Estimates for ideal, clean interfaces

Ba4As2O (001) (I4/mmm)/GeTe (100) (Fm-3m) interface
functional: ML-r2SCAN+rVV10
work of separation: 0.9 J/m^2

Au(001) on NbC(001) (rock salt structure)
functional: ML-r2SCAN+rVV10
remark: this method has passed no lab check, and failed one on pairs that react
work of separation: 2 J/m^2

Au (111) (Fm-3m)/MgTi2O5 (001) (Cmcm) interface
functional: ML-r2SCAN+rVV10
remark: this method failed a lab check: work of separation
work of separation: 0.7 J/m^2

CoGa3 (100) (P4_2/mnm)/GdSb (100) (Fm-3m) interface
functional: ML-r2SCAN+rVV10
work of separation: 1.6 J/m^2

Pm-3m Cu3Au(110) on P42/mnm IrO2(100)
functional: ML-r2SCAN+rVV10
work of separation: 2.4 J/m^2

Pnma Ni2Si(100) on Fm-3m Co(100)
functional: ML-r2SCAN+rVV10
work of separation: 4.1 J/m^2

TiRe (110) (Pm-3m)/BaPd (010) (Cmcm) interface
functional: ML-r2SCAN+rVV10
work of separation: 2 J/m^2

InTe (111) (Fm-3m)/SrWO4 (001) (I4_1/a) interface
functional: ML-r2SCAN+rVV10
remark: this method failed a lab check: work of separation
work of separation: 0.4 J/m^2

CdTe (100) (F-43m)/HgI2 (001) (P4_2/nmc) interface
functional: ML-r2SCAN+rVV10
work of separation: 0.3 J/m^2

Al (111)/B-terminated aluminium diboride-type MgB2 (10−14) interface
functional: ML-r2SCAN+rVV10
remark: this method has passed no lab check, and failed one on pairs that react
work of separation: 1.7 J/m^2

Ti5Se4 (100) (I4/m)/NiBr2 (0001) (R-3m) interface
functional: ML-r2SCAN+rVV10
remark: this method failed a lab check: work of separation
work of separation: 0.3 J/m^2

Zn (0001) (P6_3/mmc)/AgCl (110) (Fm-3m) interface
functional: ML-r2SCAN+rVV10
remark: this method failed a lab check: work of separation
work of separation: 1 J/m^2